Output of a DFT surrogate for known or invented materials (not calculations)

VMnRh2 in P4/mmm / ML-r2SCAN / estimated E$_g$: 0.00 eV
RhAuPb$_2$ in #164 / ML-r2SCAN / estimated E$_g$: 0.00 eV
GeMn$_9$S$_{20}$ in #2 / ML-r²SCAN+rVV10 / modulus of rigidity: 24.8 GPa
HfSiO$_4$/crystalline Au$_3$Ta interface / ML-r2SCAN (remark: a learned potential made the glass; this method failed a lab check) / effective metal work function: 4.71 eV